Machine-learning estimates for real and hypothetical materials (not calculations)

[ML-r2SCAN] Ge₅Te (100) [C2/m]: work function φ = 4.6 eV
[ML-r2SCAN] B₂IrN₂NiY₂ (101) [P-4m2]: work function φ = 2.9 eV
[ML-r2SCAN] BaLi₂Si₂ (101) [I4/mmm]: work function φ = 2.0 eV
[ML-r2SCAN] BaBiF₆Li₂ (110) [Fm-3m]: work function φ = 3.4 eV